According to ML-r²SCAN+rVV10, Ag(001) on WB(110) (α-MoB structure) (remark: this method failed a lab check) has an ideal work of separation of 2.23 J m⁻².
According to ML-r²SCAN+rVV10, In(101) deposited on Y2SiO5(−111) (X2 oxyorthosilicate structure) (remark: this method failed a lab check) has an ideal work of separation of 0.68 J m⁻².
At the ML-r²SCAN+rVV10 level, Cr(110) deposited on Zr-terminated Zr2SnC(0001) (211 MAX structure) (remark: this method failed a lab check) shows an ideal work of separation of 4.09 J m⁻².
At the ML-r²SCAN+rVV10 level, TiN(001) deposited on Mo-terminated Mo3Si(001) (A15 structure) (remark: this method failed a lab check) shows an ideal work of separation of 2.33 J m⁻².
At the ML-r²SCAN+rVV10 level, Fe(110) deposited on Zr-terminated SrZrO3(010) (orthorhombic perovskite structure) (remark: this method failed a lab check) shows an ideal work of separation of 1.66 J m⁻².
At the ML-r²SCAN+rVV10 level, Tl(0001) deposited on Bi2O3(010) (bismite structure) (remark: this method failed a lab check) shows an ideal work of separation of 0.40 J m⁻².
At the ML-r²SCAN+rVV10 level, Tl(0001) on Mo-ended MoB2(0001) (rhombohedral MoB2 structure) (remark: this method failed a lab check) shows an ideal work of separation of 2.32 J m⁻².
According to ML-r²SCAN+rVV10, Pt(111) on SnO2(100) (rutile structure) (remark: this method failed a lab check) has an ideal work of separation of 1.32 J m⁻².